Rh2SiSe5 (Pbam), temperature: 300 | ML-r²SCAN+rVV10 | mean lattice thermal conductivity with one isotope of each element at 300 K by the Boltzmann equation in r2SCAN: 13.0 W/(m K)
Ti$_{3}$GeIr$_{2}$ (P4/mmm) | ML-r2SCAN meta-GGA | estimated band gap: 0.00 eV